Sr16WSi7O32 (space group P1), (101) surface | ML-r2SCAN | specific surface energy 0.86 J m⁻²
I-42d CuInS2(110) on F-43m YNiSb(110) | ML-r2SCAN+rVV10 with HSE06 band edges | valence band offset of CuInS2 with respect to YNiSb -0.82 eV
Y3P4RuO16 (space group P21/m) | ML-r2SCAN | E_f -2.87 eV atom⁻¹
intermetallic Ca3Zr21Cu7Pd (space group Amm2, No. 38) | ML-r2SCAN | incompressibility 87 GPa
ZnInPS(120) surface (space group Pmn2_1, No. 31) | ML-r2SCAN | ionisation energy 5.67 eV
intermetallic Ti6MoAl3 (space group P2_1/m, No. 11) | ML-r2SCAN | ρ(300 K) 137 micro-ohm cm
BaSn0.25Ti0.75O3/PbTiO3 heterojunction on a (001) PbSnO3 substrate | an ML model of a dielectric-dependent hybrid + SOC (remark: this method failed a lab check) | valence band offset of BaSn0.25Ti0.75O3 with respect to PbTiO3 -1.07 eV
single-layer Sb2Te3 on a HfN(100) electrode | ML-r2SCAN+rVV10 | unrelaxed work of separation W_sep 1.57 J m⁻²
TiMn2Cu2Sn6O16 (space group Cmc2_1, No. 36) | ML-r2SCAN+U | electron band mass 1.03 m_0
niobium aluminum nitride (Nb3Al2N) (space group P4_132, No. 213), (100) slab | ML-RPBE | H adsorption energy (RPBE) -0.81 eV
Rb2NaInF6 (space group Fm-3m) | ML-r2SCAN | elastic shear modulus 25.2 GPa
InAlP (87.5% In)/In0.5Al0.375Ga0.125As0.875P0.125 heterojunction on a (001) InAs substrate | ML-HSE06 + SOC (remark: this method failed a lab check) | conduction band offset of In0.5Al0.375Ga0.125As0.875P0.125 with respect to In0.875Al0.125P -0.08 eV